# Neural-network predictions for real and hypothetical materials (not first-principles results)

When ScPd2Ga on GaSb(110) is calculated with ML-DFT-r2SCAN, the areal energy density of the interface is 0.46 J m-2.
We ran ML-r2SCAN+rVV10 on the rhenium(0001)/ML hafnium diselenide contact and found that its unrelaxed W_sep is 1.24 J m-2.
When carbon(100) (Fd-3m) covered by magnesium(10-10) (P63/mmc) is calculated with ML-r2SCAN+rVV10 with HSE06 band edges (remark: this method failed a lab check), the electron injection barrier is 4.27 eV.
When V_N in C16H15NO [P1, triclinic] (in the growth regime where the defect forms most readily) is calculated with ML-r2SCAN with HSE06 band edges (remark: further charges may be stable), the ΔHf (EF = E_VBM + Eg/2) is 1.53 eV.